| Crystal | Space group | System | Method | Result |
|---|---|---|---|---|
| non-crystalline Si0.66Y0.29Al0.05O1.264N0.377 | - | - | an ML model of a learned potential | ρ_mass 3.4 g cm⁻³ |
| tetragonal La2SnGa3Mg4 | P-4m2 | - | ML-r2SCAN meta-GGA | intraband plasma frequency 3.8 eV |
| hexagonal zirconium diboride | P6/mmm | - | ML-r2SCAN+rVV10 | bulk elastic modulus 250 GPa |
| tetragonal Re3Al5 | I4/mmm | neutral V_Re, Re-rich chemical potentials | ML-r2SCAN meta-GGA | E_form 1.5 eV |